Mg_Ga in CuGaTeSe [Cc, no. 9] was studied in ML-r²SCAN+rVV10 with HSE06 band edges (remark: further charges may be stable), where its (0/1-) level relative to the valence band maximum equals 0.01 eV. Sc4Ir7As6 [Im-3m] was studied in ML-r2SCAN meta-GGA, where its compression modulus equals 186 GPa. CsBiSiS4 [P21/c, no. 14] was studied in ML-r²SCAN+rVV10, where its hole effective mass equals 2.54 m_0. Within ML-r²SCAN+rVV10, CsAgSrBr4 [P21/m] is found to have an electron effective mass of 0.40 m_0. Within ML-r²SCAN+rVV10 with HSE06 band edges, BiOCl (001) [P4/nmm] on top of KMgH3 (110) [Pm-3m] is found to have a ΔE_v (film relative to the substrate) of -2.09 eV. Within ML-HSE06 hybrid DFT, Au2GaBS4 [I-4] is found to have a high-frequency dielectric constant of 7.67. NiSbBO5 [C2/c] was studied in ML-r²SCAN+U, where its estimated E_g equals 3.07 eV. Within ML-r²SCAN+rVV10, melt-quenched amorphous Na7Sb33Si60 (remark: a learned potential made the glass) is found to have a Young's modulus E of 58 GPa. Within ML-r2SCAN meta-GGA, Mg3S6Al [P21/m, no. 11] is found to have a compression modulus of 55 GPa. La (100) [Fm-3m]/PH2 (111) [Fm-3m] was studied in ML-r²SCAN+rVV10 (remark: this method failed a lab check), where its work of separation per unit area equals 1.81 J m⁻². Within ML-r²SCAN+rVV10 with HSE06 band edges, Fm-3m ZrN(100) on I-42m NiSi3P4(100) (remark: this method failed a lab check) is found to have a Schottky barrier to the conduction band of 0.82 eV. Within ML-r²SCAN+rVV10 with HSE06 band edges, C2/m Ca3V2O8(11-2) on F-43m NdPdBi(110) (remark: 4f levels left out) is found to have a ΔE_v (film relative to the substrate) of -4.49 eV.